Estimates for ideal, clean interfaces

crystal & functional & remark & work of separation per unit area [J/m2] \\
\hline
Fm-3m TiN(100) on Pnma TlF3(010) & estimated r²SCAN+rVV10 & this method failed a lab check: work of separation & 4.06 \\
Fm-3m Cu(110) on Fm-3m ZrN(100) & estimated r²SCAN+rVV10 & - & 2.15 \\
film of Pt(110) on SrN₆(011) & estimated r²SCAN+rVV10 & this method failed a lab check: work of separation & 1.02 \\
Fm-3m Rh(111) on C2/m Nb6C5(021) & estimated r²SCAN+rVV10 & - & 3.99 \\
film of Au(100) on BaCl₂(100) & estimated r²SCAN+rVV10 & this method failed a lab check: work of separation & 0.51 \\
film of Mo(111) on RbTmS₂(10-11) & estimated r²SCAN+rVV10 & this method failed a lab check: work of separation & 1.35 \\
film of CuRhO₂(10-14) on hexagonal CdSe(11-20) & estimated r²SCAN+rVV10 & - & 0.94 \\
Pna21 LiB3O5(100) on F-43m ZnS(110) & estimated r²SCAN+rVV10 & - & 0.8 \\
Im-3m K(111) on I4/mmm Bi2O2Se(101) & estimated r²SCAN+rVV10 & this method failed a lab check: work of separation & 0.84 \\
film of V₃S(101) on CoGe(100) & estimated r²SCAN+rVV10 & - & 3.3 \\
Pnnm InS(010) on R-3m RbPrSe2(0001) & estimated r²SCAN+rVV10 & - & 0.41 \\
film of LaRu₂(100) on LaPt₂(100) & estimated r²SCAN+rVV10 & - & 3.75 \\